# Neural-network predictions for possibly hypothetical materials

Calculations on Cs<sub>6</sub>Ca<sub>3</sub>Dy<sub>4</sub>Ti<sub>3</sub>Se<sub>18</sub> in #4 with ML-r2SCAN + spin-orbit coupling yield a valence spin splitting of 0.00 meV.